Within ML-DFT (r2SCAN), a neutral missing Rh atom in LaRhSi₃ (lanthanum rhodium silicide) (I4mm) (Rh-rich regime) is found to have a formation energy of 3.6 eV. Np₃O₇F (Cmmm) was studied in ML-hybrid DFT (HSE06), where its estimated band gap equals 2.5 eV. A missing Ca atom in Ca₁₁AlP₉ (calcium aluminum phosphide) (Iba2) (at the chemical potential limit most favorable to the defect) was studied in ML-r2SCAN+rVV10 with HSE06 band edges (remark: further charges may be stable), where its formation energy with Fermi level in mid gap equals 1.4 eV. Within ML-r2SCAN, quasi-harmonic to first order, scandium tantalate (ScTaO₄) (I4₁md) is found to have a mean linear thermal expansion at 300 K by r2SCAN of 4 10⁻⁶/K.